Machine-learning estimates for real and hypothetical materials:

crystalline TiAlN2 on amorphous Al2O3 with 4.5 O/nm² between them by ML-r2SCAN meta-GGA (remark: a learned potential made the glass) -> unrelaxed work of separation 4.66 J/m^2
amorphous Sn61Si24Cu15 oxide by ML-r2SCAN with HSE06's shift (remark: a learned potential made the glass; this method failed a lab check) -> predicted Tauc band gap 2.81 eV
triclinic PHI₆ (space group No. 2) by ML-r2SCAN+rVV10 -> electron effective mass 0.98 m_e
tetragonal Na₅Gd₄Si₄O₁₆F (space group No. 82) by ML-r2SCAN meta-GGA -> electron effective mass 4.1 m_e